To the reader: each result here is what a machine-learned model estimates the named functional would give, not a calculation or measurement. Some random noise has been added.

Going by ML-estimated r2SCAN, the segregation energy per dopant atom for Ru on Ge(001) with one Sb atom in place of a host Ge atom at the interface (remark: an idealized interface) should be -1.3 eV.
ML-estimated r2SCAN puts the dopant segregation energy for the F_i defect at the interface of Si(110) with an overlayer of GdSi (FeB type) (remark: an idealized interface) at about -3.7 eV.
Next is an interstitial C atom at the interface that Si(111) forms with Pt2Ge (remark: an idealized interface), where ML-estimated r2SCAN puts the segregation energy (negative when the best interface site is more stable than a site inside the semiconductor) at -1.35 eV.
With exchange and correlation described by ML-estimated r2SCAN, the interface segregation energy (lowest-energy interface site minus semiconductor bulk site) for a substitutional S atom at the Pd/Si(111) interface (remark: an idealized interface) is -1.3 eV.
In this work, the dopant segregation energy (best interface site relative to the semiconductor interior, negative if the interface is preferred) for Zn on a host lattice site in the interfacial region of amorphous ZrO1.71N0.19/SiGe3(001) (remark: an idealized interface; a learned potential made the glass) at the ML-estimated r2SCAN level is -1.1 eV.
The ML-estimated r2SCAN result for the segregation energy (final minus initial energy as the dopant leaves the semiconductor interior for the best interface site) of a single Bi atom replacing Si sitting between the Ta2B film and the Si(111) surface (remark: an idealized interface) is -0.7 eV.
With the ML-estimated r2SCAN functional, the interfacial segregation energy (energy at the preferred interface site, taking the semiconductor interior as zero) for the Cl_i defect in the interfacial region of Sn/Si(001) (remark: an idealized interface) works out to about -4.73 eV.
In this work, the dopant segregation energy for an interstitial C atom at the interface between Tl (hcp) and SiGe(110) (remark: an idealized interface) at the ML-estimated r2SCAN level is -1.26 eV.
The ML-estimated r2SCAN value of the dopant segregation energy (best interface site relative to the semiconductor interior, negative if the interface is preferred) for the B-on-Si substitution at the SiGe(110) face beneath a layer of Ca5Ge3 (relaxed from COD 1525750) (remark: an idealized interface) is about -0.52 eV.
Evaluating the segregation energy (final minus initial energy as the dopant leaves the semiconductor interior for the best interface site) for a single Cu interstitial at the interface of YSi on Ge(110) (remark: an idealized interface) with ML-estimated r2SCAN gives -1.70 eV.
In the case of a single S atom replacing Si at the buried interface of PdH-covered Si(111) (remark: an idealized interface), the segregation energy (minimum dopant energy over interface sites minus its energy within the semiconductor) from ML-estimated r2SCAN is -1.44 eV.
The solute segregation energy (energy with the dopant at its preferred interface site less that with it in the semiconductor) that ML-estimated r2SCAN assigns to an extra Ta atom between lattice sites where MoNi4 (relaxed from COD 1523776) meets Si(111) (remark: an idealized interface) is about -2.4 eV.
System: Co at an interstitial site at an interface site in the Nb2Se3 (relaxed from COD 2107255)/Si(110) stack (remark: an idealized interface); functional: ML-estimated r2SCAN; bulk-to-interface transfer energy (dopant energy at the best interface site minus that in the semiconductor): about -0.8 eV.
The value we adopt for the ML-estimated r2SCAN segregation energy per dopant atom of the H interstitial in the interfacial region of amorphous AlLaO3/Ge(001) (remark: an idealized interface; a learned potential made the glass) is -2.05 eV.
When a single Ti interstitial placed at the Zr2Cu-on-Si(001) interface (remark: an idealized interface) is treated with ML-estimated r2SCAN, the segregation energy (best interface site versus semiconductor bulk, negative values favour pile-up) is -1.6 eV.
Property: solute segregation energy (energy with the dopant at its preferred interface site less that with it in the semiconductor); system: the C-on-Si substitution in the interfacial region of NiP3 (relaxed from COD 1526484)/Si(110) (remark: an idealized interface); ML-estimated r2SCAN value: 0.4 eV.
